Source of all values: a machine-learned model estimating the named method's output, not calculations or measurements. Some random noise has been added.

For a system consisting of an extra Mn atom between lattice sites next to the Hf interstitial in silicon (remark: all defects neutral), the estimated HSE06 binding energy is 1.19 eV.
For the total binding energy (energy released on assembling the neutral cluster from isolated neutral defects) for the Zn2Be2V cluster in Ge, the estimated HSE06 value is 3.3 eV.
The estimated HSE06 number for the sequential binding energy (energy with which the preformed neutral cluster holds one further neutral interstitial) of the AlV complex in silicon with the C interstitial attached is 5.8 eV.
The value we adopt for the estimated HSE06 total vacancy-dopant binding energy of a vacancy whose nearest neighbours include two Mg and two Be in silicon (remark: all defects neutral) is 5.88 eV.
For the nearest-neighbour pair of the Pt interstitial and Ru substituting for Si in Si, the defect-pair binding energy (all species neutral, positive for attraction) at the estimated HSE06 level of theory is about 1.74 eV.
System: Si containing an extra Ni atom between lattice sites attached to a single Se3V defect; functional: estimated HSE06; interstitial binding energy (relative to the existing neutral cluster and a distant neutral interstitial, positive if bound): about 1.7 eV.
For a system consisting of the N2V cluster in Si (Fd-3m) after capturing an extra Pd atom between lattice sites, the estimated HSE06 interstitial trapping energy (energy before capture minus energy after, neutral charge states throughout) is about 2.85 eV.
In the case of the vacancy-dopant cluster P2As2V in germanium, the vacancy-dopant cluster binding energy (amount by which the neutral cluster lies below all its isolated neutral parts) from estimated HSE06 is 6.1 eV.
